The ML-estimated hardness shown by HfNbC2 is 1900 HV.